# Learned estimates of DFT results

Within ML-r2SCAN, Y4Ru5Al intermetallic in P4/mmm is found to have a cohesive energy E_c of 5.50 eV atom⁻¹.